- β-Cu2BaS2: ML-r2SCAN meta-GGA (remark: without LO-TO splitting) highest optical phonon frequency at Γ 277 cm-1
- YCo3O6 (space group C2/m): ML-r2SCAN+U G-modulus 95 GPa
- W4GeSi5 (space group Pmmm): ML-r2SCAN meta-GGA heat of formation -0.15 eV atom⁻¹
- amorphous B66H29Si5 (ρ = 2.224 g/cm³): ML-r2SCAN+rVV10 (remark: a learned potential made the glass) elastic modulus 252 GPa
- AlYTe3 (space group Ama2): ML-r2SCAN and r2SCAN+rVV10 high-frequency relative permittivity 6.65
- SnInRh2 (space group Pmmn): ML-r2SCAN meta-GGA estimated E_g 0.00 eV
- ML BiOBr contacted by Au(111): ML-r2SCAN+rVV10 unrelaxed W_sep 0.39 J/m2
- Ba5Se4S (space group Pm-3m): ML-r2SCAN and r2SCAN+rVV10 high-frequency relative permittivity 4.73